formula, functional, remark, result
Sr0.5Pb0.5TiO3/PbTiO3 heterojunction on a (001) KNbO3 substrate, an ML model of a dielectric-dependent hybrid + spin-orbit coupling, this method failed a lab check, conduction band discontinuity ΔE_c (positive if higher in PbTiO3) -0.11 eV
β-(Al0.375Ga0.625)2O3/β-AlGaO3 heterojunction on a (010) β-Al1.25Ga0.75O3 substrate, an ML model of a dielectric-dependent hybrid + spin-orbit coupling, this method failed a lab check, conduction band discontinuity ΔE_c (positive if higher in β-AlGaO3) 0.33 eV
Sr0.5Ca0.5TiO3/NaTaO3 on AgNbO3(001), an ML model of a dielectric-dependent hybrid + spin-orbit coupling, this method failed a lab check, conduction band discontinuity ΔE_c (positive if higher in NaTaO3) 0.21 eV
AgNbO3/KTa0.5Nb0.5O3 heterojunction on a (001) CaTiO3 substrate, an ML model of a dielectric-dependent hybrid + spin-orbit coupling, this method failed a lab check, conduction band discontinuity ΔE_c (positive if higher in KTa0.5Nb0.5O3) 0.25 eV
PbSn0.75Ti0.25O3/PbZr0.75Sn0.25O3 on SrHfO3(001), an ML model of a dielectric-dependent hybrid + spin-orbit coupling, this method failed a lab check, conduction band discontinuity ΔE_c (positive if higher in PbZr0.75Sn0.25O3) 0.25 eV
AgTa0.5Nb0.5O3/PbTi0.25Ge0.75O3 on LSAT(001), an ML model of a dielectric-dependent hybrid + spin-orbit coupling, this method failed a lab check, conduction band discontinuity ΔE_c (positive if higher in PbTi0.25Ge0.75O3) 0.32 eV
β-Al0.5Sc0.5GaO3/β-(Al0.75In0.25)2O3 heterojunction on a (010) β-Al0.75Ga1.25O3 substrate, an ML model of a dielectric-dependent hybrid + spin-orbit coupling, this method failed a lab check, conduction band discontinuity ΔE_c (positive if higher in β-Al1.5In0.5O3) -0.24 eV
BaTiO3/PbTiO3 heterojunction on a (001) SrZrO3 substrate, an ML model of a dielectric-dependent hybrid + spin-orbit coupling, this method failed a lab check, conduction band discontinuity ΔE_c (positive if higher in PbTiO3) 0.01 eV
SrZr0.75Sn0.25O3/LaYO3 heterojunction on a (001) Sr0.5Pb0.5TiO3 substrate, an ML model of a dielectric-dependent hybrid + spin-orbit coupling, this method failed a lab check, conduction band discontinuity ΔE_c (positive if higher in LaYO3) 1.13 eV
β-Al1.25In0.5Ga0.25O3/β-(Al0.375Ga0.625)2O3 heterojunction on a (010) β-Al0.5Ga1.5O3 substrate, an ML model of a dielectric-dependent hybrid + spin-orbit coupling, this method failed a lab check, conduction band discontinuity ΔE_c (positive if higher in β-Al0.75Ga1.25O3) 0.45 eV
SrSn0.75Ti0.25O3/SrZr0.25Ti0.75O3 heterojunction on a (001) K0.5Na0.5TaO3 substrate, an ML model of a dielectric-dependent hybrid + spin-orbit coupling, this method failed a lab check, conduction band discontinuity ΔE_c (positive if higher in SrZr0.25Ti0.75O3) -1.17 eV
PbTiO3/KNbO3 heterojunction on a (001) SrSnO3 substrate, an ML model of a dielectric-dependent hybrid + spin-orbit coupling, this method failed a lab check, conduction band discontinuity ΔE_c (positive if higher in KNbO3) -0.40 eV